These calculated values have been blurred a little, so none is exact

approximate DFT-HSE06 predicts that the boron–tin complex (B_Ga–Sn_Ga) in ZB gallium arsenide has an E_bind (Fermi energy at the conduction band edge, energy released on pairing) of 0.18 eV.
approximate DFT-HSE06 predicts that the nitrogen–zinc complex (N_P–Zn_In) in zinc-blende indium phosphide (F-43m) has an E_bind (N_P⁰ + Zn_In⁻¹ ⇌ (N_P–Zn_In)⁻¹, energy released on pairing) of -0.45 eV.
approximate DFT-HSE06 gives the hafnium–magnesium complex (Hf_Al–Mg_Al) in θ-alumina an E_bind (Hf_Al⁺¹ + Mg_Al⁻¹ ⇌ (Hf_Al–Mg_Al)⁰, energy released on pairing) of 0.42 eV.
approximate DFT-HSE06 gives the arsenic–silicon complex (As_Si–Si_C) in 4H-silicon carbide (P63mc) (remark: As_Si–Si_C can rearrange into a lower defect) an E_bind (As_Si⁺¹ + Si_C⁰ + 2 e⁻ ⇌ (As_Si–Si_C)⁻¹, energy released on pairing) of 0.75 eV.
approximate DFT-HSE06 gives the vacancy–hydrogen complex (V_O–H_i) in wurtzite beryllium oxide an E_bind (V_O⁰ + H_i⁻¹ ⇌ (V_O–H_i)⁻¹, energy released on pairing) of 0.88 eV.
approximate DFT-HSE06 predicts that Hf on Si's site next to a vacancy of O in alpha-quartz SiO2 (P3221) has an E_bind (Fermi energy at the conduction band edge, energy released on pairing) of 0.9 eV.
approximate DFT-HSE06 predicts that the hydrogen–hydrogen complex (H_i–H_i) in 2H-tungsten diselenide (P63/mmc) has an E_bind (neutral defects, energy released on pairing) of 1.63 eV.
approximate DFT-HSE06 gives the phosphorus–titanium complex (P_S–Ti_Mo) in 2H-molybdenum disulfide (P63/mmc) an E_bind (P_S⁻¹ + Ti_Mo⁰ ⇌ (P_S–Ti_Mo)⁻¹, energy released on pairing) of -0.16 eV.
approximate DFT-HSE06 predicts that the aluminum–yttrium complex (Al_Hf–Y_Zr) in monoclinic HZO (Pc) (an ordered alloy) (remark: the host may rearrange around Al_Hf–Y_Zr(0)) has an E_bind (Al_Hf⁰ + Y_Zr⁰ ⇌ (Al_Hf–Y_Zr)⁰, energy released on pairing) of 1.21 eV.
approximate DFT-HSE06 gives the cadmium–lithium complex (Cd_Ga–Li_i) in wurtzite gallium nitride an E_bind (Cd_Ga⁻¹ + Li_i⁺¹ ⇌ (Cd_Ga–Li_i)⁰, energy released on pairing) of 0.54 eV.
approximate DFT-HSE06 predicts that the carbon–nitrogen complex (C_O–N_O) in baddeleyite (zirconia) (remark: a level of C_O–N_O may be missing) has an E_bind (neutral defects, energy released on pairing) of 3.16 eV.
approximate DFT-HSE06 predicts that the sulfur–tin complex (S_O–Sn_Ga) in monoclinic gallium oxide has an E_bind (S_O⁰ + Sn_Ga⁺¹ ⇌ (S_O–Sn_Ga)⁺¹, energy released on pairing) of -0.05 eV.
approximate DFT-HSE06 gives Be on Al's site next to a vacancy of Al in wurtzite AlN (P63mc) (remark: Be_Al–v_Al can rearrange into a lower defect; v_Al can rearrange into a lower defect) an E_bind (Be_Al⁻¹ + V_Al⁻¹ ⇌ (Be_Al–V_Al)⁻², energy released on pairing) of 0.31 eV.
approximate DFT-HSE06 predicts that N on O's site next to a vacancy of O in rhombohedral LaAlO3 (R-3c) (remark: N_O–v_O(+5) may not be converged) has an E_bind (N_O⁺³ + V_O⁺² ⇌ (N_O–V_O)⁺⁵, energy released on pairing) of -0.22 eV.
approximate DFT-HSE06 predicts that the carbon–fluorine complex (C_O–F_i) in bixbyite indium oxide (Ia-3) (remark: C_O–F_i(+3) can rearrange into a lower defect; C_O–F_i(+3) may not be converged; the host may rearrange around C_O(+4); F_i can rearrange into a lower defect) has an E_bind (C_O⁺⁴ + F_i⁻¹ ⇌ (C_O–F_i)⁺³, energy released on pairing) of 1.04 eV.
approximate DFT-HSE06 gives the carbon–nitrogen complex (C_O–N_O) in m-hafnium oxide (remark: a level of C_O–N_O may be missing) an E_bind (C_O⁺³ + N_O⁻¹ ⇌ (C_O–N_O)⁺², energy released on pairing) of 2.37 eV.